Estimated by a model fitted to DFT

With estimated DFT-HSE06, we obtain for a Cl–N defect pair (Cl_i–N_i) in alpha-alumina (space group R-3c) (remark: shallow levels aren't counted) a (+2/+1) double donor level above the valence band of 2.39 eV.

With surrogate DFT-HSE06, we obtain for a Si dopant on a B site adjacent to a vanadium interstitial in zinc-blende boron nitride (remark: shallow levels aren't counted) a (−1/−2) double acceptor level above the valence band of 5.64 eV.

Calculations on an In–Zn defect pair (InC–ZnC) in cubic carbon (space group Fd-3m) with ML-estimated DFT-HSE06 (remark: shallow levels aren't counted) yield a (+2/+1) double donor level above the valence band of 0.32 eV.

Calculations on Cl on O's site next to interstitial N in HfSiO4 (space group I41/amd) with surrogate DFT-HSE06 (remark: shallow levels aren't counted) yield a (0/−1) acceptor level above the valence band of 4.31 eV.

Calculations on an Y–K defect pair (Y_Hf–K_i) in baddeleyite-type hafnium oxide with ML-estimated DFT-HSE06 (remark: shallow levels aren't counted) yield a (0/−2) transition level above the valence band of 5.68 eV.

With ML-predicted DFT-HSE06, we obtain for a Br–Ti defect pair (BrO–TiMg) in periclase (magnesium oxide) (remark: shallow levels aren't counted) a (+1/−1) transition level above the valence band of 6.21 eV.

Calculations on a Cl–Fe defect pair (Cl_C–Fe_i) in 4H-silicon carbide with surrogate DFT-HSE06 (remark: shallow levels aren't counted) yield a (0/−1) acceptor level above the valence band of 2.79 eV.

With estimated DFT-HSE06, we obtain for a C–Sr defect pair (CO–SrGa) in beta-gallium oxide (remark: shallow levels aren't counted) a (+1/0) donor level above the valence band of 2.94 eV.